Rough figures, taken from calculations and perturbed at random

wurtzite GaN in P63mc, arsenic at a nitrogen site paired with a vacant nitrogen site | approximate HSE06 | position of the +1/0 level above the VBM 2.57 eV
monoclinic ZrO2, N on O's site next to N on O's site | approximate HSE06 (remark: N_O–N_O(+6) may not be converged) | +6/+4 ionization level above the VBM 0.66 eV
anatase TiO2, complex of Nb on the Ti sublattice and substitutional Al on the Ti site at nearest-neighbour separation | approximate HSE06 (remark: the host may rearrange around Al_Ti–Nb_Ti(+2)) | transition level above valence band (+2/+1) 0.15 eV
diamond cubic Si in Fd-3m, Bi on Si's site | approximate HSE06 | thermodynamic +1/0 level above the valence band 1.19 eV
hexagonal La2O3, first-neighbour pair formed by Sr on the La sublattice and substitutional Si on the La site | approximate HSE06 (remark: the host may rearrange around Si_La–Sr_La(+2)) | +2/+1 charge-state transition energy above the VBM 0.3 eV
monoclinic HfO2, C on O's site next to S on O's site | approximate HSE06 (remark: C_O–S_O(+6) may not be converged; C_O–S_O(+4) may not be converged; a level of C_O–S_O may be missing) | transition level above valence band (+6/+4) 2.24 eV
zincite (ZnO), one S atom in place of a host O atom and S on the O sublattice on neighbouring sites | approximate HSE06 | transition level above valence band (+2/0) 0.36 eV
fluorite CaF2, La on Ca's site next to Na on Ca's site | approximate HSE06 | location of ε(+1/0) above the valence band edge 0.55 eV
argutite (GeO2), Ga on Ge's site | approximate HSE06 | thermodynamic 0/-1 level above the valence band 0.25 eV
HfSiO4 in I41/amd, complex of an Al_Si substitution and a V_O vacancy | approximate HSE06 | thermodynamic charge transition level (+2/+1) from the valence band 0.45 eV
rhombohedral LaAlO3 in R-3c, La vacancy | approximate HSE06 | transition level above valence band (0/-1) 0.33 eV
Hf0.5Zr0.5O2 in hafnia's polar orthorhombic form, with Hf and Zr in alternate (001) planes, single Ga atom replacing Hf in the first coordination shell of Ta occupying one Hf site | approximate HSE06 | transition level above valence band (0/-1) 4.32 eV
InGaZnO4 in P2/m, nearest-neighbour pair of a vacant Zn site and the H interstitial, an ordered alloy | approximate HSE06 (remark: the host may rearrange around v_Zn–H_i(+2); a lower state of v_Zn–H_i(+2) may be missing; the host may rearrange around v_Zn–H_i(+1)) | transition level above valence band (+2/+1) 1.19 eV
C in Fd-3m, arsenic in place of one carbon atom next to phosphorus substituting for carbon | approximate HSE06 (remark: As_C–P_C(-1) has rearranged away from the named sites; the host may rearrange around As_C–P_C(-1); As_C–P_C(-2) has rearranged away from the named sites; the host may rearrange around As_C–P_C(-2)) | -1/-2 level relative to the VBM 4.95 eV
cubic GaP, N on P's site next to Si on Ga's site | approximate HSE06 | E(+1/0) − E_VBM 1.65 eV
zinc-blende GaSb, Te on Sb's site next to a vacancy of Sb | approximate HSE06 (remark: the host may rearrange around Te_Sb–v_Sb(+2); Te_Sb–v_Sb(0) can rearrange into a lower defect; the host may rearrange around Te_Sb–v_Sb(0); Te_Sb–v_Sb can rearrange into a lower defect) | ε(+2/0) referenced to the valence band edge 0.56 eV
bulk 2H-MoS2, interstitial H with a single Mo vacancy as its nearest neighbour | approximate HSE06 | transition level for 0/-1 relative to the VBM 0.67 eV
bixbyite In2O3, nearest-neighbor pair of a Si atom occupying an In site and a C_O substitution | approximate HSE06 (remark: C_O–Si_In(+5) has rearranged away from the named sites; C_O–Si_In(+5) may not be converged; C_O–Si_In(+4) has rearranged away from the named sites) | +5/+4 level relative to the VBM 1.5 eV
wurtzite AlN, arsenic substituting for nitrogen | approximate HSE06 (remark: As_N can rearrange into a lower defect) | location of ε(+3/+2) above the valence band edge 0.25 eV
β-Si3N4, H atom at an interstitial site beside Ti on the Si site | approximate HSE06 | transition level above valence band (+1/0) 3.36 eV
SiGe, ordered as zinc blende (the real alloy is random), B_Ge-V_Si pair | approximate HSE06 | E(+1/0) − E_VBM 0.26 eV
4H-SiC in P63mc, P in place of one C atom next to a vacancy on the Si site | approximate HSE06 (remark: P_C–v_Si(-1) can rearrange into a lower defect; P_C–v_Si can rearrange into a lower defect) | transition level above valence band (-1/-2) 2.81 eV